According to ML-r2SCAN+rVV10, amorphous yttrium aluminum tellurium oxynitride (Y<sub>0.43</sub>Al<sub>0.29</sub>Te<sub>0.28</sub>O<sub>0.656</sub>N<sub>0.656</sub>) (remark: a learned potential made the glass) has a density (d) of 4.89 g/cm^3.

According to ML-r2SCAN+rVV10, amorphous Ge54Ti20Co13Ba13 oxide (remark: a learned potential made the glass) has a density (d) of 4.36 g/cm^3.

At the ML-r2SCAN+rVV10 level, amorphous Al67Nb25Si8 oxide (remark: a learned potential made the glass) shows a density (d) of 3.65 g/cm^3.

According to ML-DFT-r2SCAN, amorphous Co72Ta28 (remark: a learned potential made the glass) has a density (d) of 12.18 g/cm^3.

According to ML-r2SCAN+rVV10, amorphous silicon barium oxynitride (Si<sub>0.73</sub>Ba<sub>0.27</sub>O<sub>0.938</sub>N<sub>0.528</sub>) (remark: a learned potential made the glass) has a density (d) of 3.63 g/cm^3.

At the ML-r2SCAN+rVV10 level, amorphous Hf<sub>0.37</sub>Al<sub>0.36</sub>Sr<sub>0.24</sub>Nb<sub>0.03</sub>O<sub>1.59</sub> (remark: a learned potential made the glass) shows a density (d) of 5.95 g/cm^3.

According to ML-DFT-r2SCAN, Co<sub>0.72</sub>Al<sub>0.15</sub>Fe<sub>0.13</sub> glass (remark: a learned potential made the glass) has a density (d) of 7.78 g/cm^3.

At the ML-r2SCAN+rVV10 level, amorphous Si84Co12B4 oxynitride with 40% N (remark: a learned potential made the glass) shows a density (d) of 2.82 g/cm^3.